Surrogate-model predictions

face-centered cubic Au(100) on top of tetragonal Sn(101) / estimated r²SCAN+rVV10 / work of separation 1.9 J/m²
Na(110) on ReB2(10−10) (rhenium diboride structure) / estimated r²SCAN+rVV10 (remark: this method has passed no lab check, and failed one on pairs that react) / work of separation 2 J/m²
La(001)/Nb2O5(100) / estimated r²SCAN+rVV10 (remark: this method failed a lab check: a work of adhesion's change between two substrates) / work of separation 2.6 J/m²
hexagonal Ti(0001) on top of zircon GdVO4(110) / estimated r²SCAN+rVV10 (remark: this method failed a lab check: work of separation) / work of separation 2.9 J/m²